{"formula": "tungsten", "sg": "Im-3m", "case": "dilute solid solution of iridium", "xc": "ML-DFT (r2SCAN)", "heat of solution from its element [eV]": 0.73}
{"formula": "AuTa3Ti2 (112) surface", "sg": "P-1", "xc": "ML-DFT (r2SCAN)", "work function [eV]": 4.44}
{"formula": "CaH2", "sg": "Pnma", "xc": "ML-DFT (r2SCAN)", "electron effective mass [electron masses]": 0.73}
{"formula": "NiTa3P (1-11) surface", "sg": "P1", "xc": "an ML model of the study of adsorption in HSE06 (starting from r2SCAN's structures)", "adsorption energy of H by HSE06 [eV]": -1.26}
{"formula": "a-Al0.54Sr0.46O1.27", "xc": "ML-r2SCAN+rVV10", "remark": "a learned potential made the glass", "density [g/cm³]": 3.73}
{"formula": "AlGaInSb3 (010) surface", "sg": "Imm2", "xc": "ML-r2SCAN+rVV10", "surface energy [J/m²]": 0.61}
{"formula": "Se in Pd at 550 K", "xc": "ML-DFT (r2SCAN)", "free energy of segregation to grain boundaries [eV]": -0.74}
{"formula": "Sc3Al13Si3Ni5", "sg": "R3c", "case": "(11-23) surface", "xc": "an ML model of the study of adsorption in HSE06 (starting from r2SCAN+rVV10's structures)", "adsorption energy of S by HSE06 [eV]": -2.42}
{"formula": "Be(0001)/KBr(110)", "xc": "ML-r2SCAN+rVV10 with HSE06 band edges", "electron barrier [eV]": 3.59}
{"formula": "GaInO3", "sg": "R3c", "xc": "ML-DFT (r2SCAN)", "mean lattice thermal conductivity with one isotope of each element at 300 K by the Boltzmann equation in r2SCAN [W/(m K)]": 10.6}
{"formula": "Ga2ZrSi (11-1) surface", "sg": "Cm", "xc": "ML-DFT (r2SCAN)", "work function [eV]": 4.26}
{"formula": "NbNiSi", "sg": "C2/m", "xc": "ML-DFT (r2SCAN)", "bulk modulus [GPa]": 221}
{"formula": "CsSc2SbO6", "sg": "R-3", "xc": "ML-hybrid DFT (HSE06)", "static dielectric constant": 9.6}
{"formula": "amorphous Te65Si24Ti7Ba4 oxide", "xc": "ML-r2SCAN+rVV10", "remark": "a learned potential made the glass", "density [g/cm³]": 4.79}
{"formula": "Ni2In on a 6H-SiC(0001) substrate", "xc": "ML-DFT (r2SCAN)", "interface energy [J/m²]": 0.71}
{"formula": "Ni(001)/SnO2(110)", "xc": "ML-r2SCAN+rVV10 with HSE06 band edges", "electron barrier [eV]": -0.09}